All results below come from a machine-learned surrogate that estimates what the named method would give; none is a calculation or measurement. Some random noise has been added.

[surrogate r²SCAN] The relaxed work of adhesion for the Cr(110)/LiTaO<sub>3</sub>(10-10) (lithium niobate type) interface after the addition of S at 10.7 atoms per nm² (remark: not checked against measurements) is 0.0 J m⁻².
The predicted neutral-interstitial binding energy for the Fe_i defect attached to a single SeV defect in Si, using surrogate HSE06, is 3.40 eV.
Evaluating the binding energy (positive if they attract) (between neutral defects) for Bi on B's site next to interstitial Zr in h-BN (P63/mmc) with surrogate HSE06 gives about 2.9 eV.
According to surrogate HSE06, the attachment energy (one extra neutral interstitial joining a neutral cluster, positive if bound) for a vacancy whose nearest neighbours include two In in Si-I with an extra Ti atom between lattice sites attached equals 1.5 eV.
